According to ML-r2SCAN+rVV10, BL TiZrSe4 (remark: this method failed a lab check) has a separation work of 0.31 J m⁻². According to ML-r2SCAN+rVV10, BL TiTe5 (remark: this method failed a lab check) has a separation work of 0.29 J m⁻². At the ML-r2SCAN+rVV10 level, bilayer TiOBr (remark: this method failed a lab check) shows a separation work of 0.23 J m⁻². According to ML-r2SCAN+rVV10, bilayer CuTeBr (remark: this method failed a lab check) has a separation work of 0.32 J m⁻². At the ML-r2SCAN+rVV10 level, BL MgBr2 (SG #164) (remark: this method failed a lab check) shows a separation work of 0.17 J m⁻². At the ML-r2SCAN+rVV10 level, bilayer YAgAs2Se6 (remark: this method failed a lab check) shows a separation work of 0.27 J m⁻². According to ML-r2SCAN+rVV10, bilayer Nb2GeTe4 (remark: this method failed a lab check) has a separation work of 0.33 J m⁻². At the ML-r2SCAN+rVV10 level, BL CaSnS4 (remark: this method failed a lab check) shows a separation work of 0.30 J m⁻².